| crystal | symmetry | case | method | remark | result |
|---|---|---|---|---|---|
| Li$_4$Ga$_2$Mo$_3$HO$_{10}$ | No. 8 | - | ML-HSE06 | - | estimated band gap 2.13 eV |
| Sr$_6$Ge$_2$Te$_9$ | No. 2 | - | ML-r2SCAN+rVV10 | - | electron effective mass 0.71 electron masses |
| ScAl$_3$O$_6$ | No. 15 | (010) facet | ML-r2SCAN | - | ionization energy 6.96 eV |
| InZnSnO$_x$ glass (In:Zn:Sn = 54:32:14) | - | - | ML-r2SCAN+rVV10 | a learned potential made the glass | density 6.55 g/cm³ |
| Hf$_3$FeSi$_3$ | No. 6 | (001) facet | ML-r2SCAN | - | work function 4.01 eV |
| bilayer TaHf4I | - | - | ML-r2SCAN+rVV10 | this method failed a lab check | work of separation 0.416 J/m² |
| Sr$_4$AsNS | No. 20 | - | ML-r2SCAN+rVV10 | - | hole mass 0.88 m_e |
| Ca$_8$PuTe$_7$ | No. 164 | - | ML-G0W0 with spin-orbit coupling | - | estimated band gap 0.58 eV |